Crystal & Functional & Remark & Modulus of elasticity [GPa] \\
\hline
amorphous Bi2O3-SiO2 (46.2 mol% SiO2, balance Bi2O3) & ML-r2SCAN+rVV10 & a learned potential made the glass & 51.7 \\
amorphous GeO2-In2O3-ZnO (25.1 mol% ZnO and 19.8 mol% In2O3, balance GeO2) & ML-r2SCAN+rVV10 & a learned potential made the glass & 87 \\
amorphous As35Te29Sn19Ge17 & ML-r2SCAN+rVV10 & a learned potential made the glass & 31.2 \\
amorphous B74N26 at 2.518 g/cm³ & ML-r2SCAN+rVV10 & a learned potential made the glass & 344 \\